Predictions of a model fitted to DFT for materials that may not exist:

A (100) slab of MnSiO4 (Cmmm) was studied in ML-RPBE, where its H adsorption energy (RPBE) equals -1.98 eV.